The (110) surface of CuMgO2 [C2/m] (from the bulk band edges) was studied in ML-r2SCAN+U, where its E_vac − E_VBM equals 5.00 eV.